Calculated results with some random noise added

With approximate HSE06, we obtain for N on O's site next to Ta on Hf's site in monoclinic HfO2 (remark: the host may rearrange around N_O–Ta_Hf(+5)) a transition level above valence band (+5/+3) of 1.02 eV.
With approximate HSE06, we obtain for Cl on the S sublattice immediately neighbouring a single O atom replacing S in 2H-MoS2 (P63/mmc) a transition level above valence band (+1/0) of 0.69 eV.
With approximate HSE06, we obtain for Zn on the La site paired with a La vacancy in the -4 charge state in La2O3 (hexagonal) (remark: The guest and the vacancy have formal charges of one sign, so they may repel, and be kept together only by the definition) a migration enthalpy (within the (0 0 1) plane) of 1.09 eV.
With approximate HSE06, we obtain for Mg at a site normally held by B directly beside Al substituting for B in bulk hexagonal BN (remark: Al_B–Mg_B(0) has rearranged away from the named sites; Al_B–Mg_B(-1) is lower with its parts further apart) a 0/-1 thermodynamic level (from VBM) of 1.63 eV.
With approximate HSE06, we obtain for a vacancy on the Al site beside Ca substituting for Al in wurtzite AlN (P63mc) (remark: the host may rearrange around Ca_Al–v_Al(-1); Ca_Al–v_Al can rearrange into a lower defect; v_Al can rearrange into a lower defect) a binding energy associated with Ca_Al(-1) + v_Al(0) → Ca_Al–v_Al(-1) of 0.74 eV.
Calculations on substitutional Mg on the Ga sublattice next to Si replacing a Ga atom in β-Ga2O3 (C2/m) with approximate HSE06 yield a binding energy of the +1 complex of -0.42 eV.
Calculations on vacancy-mediated Mg_Al (V_Al partner) in Al (Fm-3m) (fcc) with approximate r2SCAN yield a migration barrier (in all three dimensions) of 0.92 eV.
Calculations on diffusing Co interstitials with charge +2 in GaN (P63mc) (wurtzite, unpaired electrons: 3) with approximate r2SCAN yield a migration barrier (within the (0 0 1) plane) of 0.8 eV.
With approximate HSE06, we obtain for a complex of the Li_Zn substitutional defect and Li occupying one Zn site at nearest-neighbour separation in wurtzite ZnO (remark: Li_Zn probably holds its hole too weakly here) a binding energy with the Fermi level at the conduction band's bottom of -0.53 eV.
Calculations on a vacancy of Al next to a vacancy of O in rhombohedral LaAlO3 (R-3c) with approximate HSE06 yield a thermodynamic -2/-3 level above the valence band of 5.15 eV.
With approximate r2SCAN, we obtain for O on interstitial sites in TiSi2 (C54) a kinetic barrier to long-range diffusion (along [1 0 0]) of 0.49 eV.
With approximate HSE06, we obtain for a complex of a N_O substitution and substitutional N on the O sublattice in monoclinic ZrO2 (P21/c) a pair binding energy (N_O(+1) + N_O(+2) → N_O–N_O(+3)) of 4.05 eV.
With approximate HSE06, we obtain for the nearest-neighbour configuration of a vacancy on the Al sublattice and N on the O sublattice in θ-Al2O3 (remark: N_O–v_Al can rearrange into a lower defect; the host may rearrange around v_Al(+1)) a binding energy (positive if they attract) (N_O(+2) + v_Al(+1) → N_O–v_Al(+3)) of 6.5 eV.
Calculations on interstitial As atoms carrying total charge -1 in bixbyite Sc2O3 with approximate HSE06 yield a long-range migration barrier (in all three dimensions) of 1.5 eV.
Calculations on a missing W atom beside a vacant S site in 2H-WS2 (P63/mmc) with approximate HSE06 yield a E_B (neutral) of 1.94 eV.
With approximate HSE06, we obtain for an empty Te lattice site next to the Ag_Cd substitutional defect in zinc-blende CdTe a transition level below conduction band (+1/-1) of -0.23 eV.